| compound | functional | valence band offset Ev(film) − Ev(substrate) [eV] |
|---|---|---|
| orthorhombic Ca2SnO4(101)/cubic Si(100) interface | ML-r2SCAN+rVV10 with HSE06 band edges | -3.12 |
| HfO2(010) (Pbca)/cubic CrN(100) interface | ML-r2SCAN+rVV10 with HSE06 band edges | -2.80 |
| tetragonal PdS(110)/monoclinic As2Te3(001) interface | ML-r2SCAN+rVV10 with HSE06 band edges | -0.79 |
| Pn-3m SiC2N4(111) on P-3m1 CaCd2P2(0001) | ML-r2SCAN+rVV10 with HSE06 band edges | -2.20 |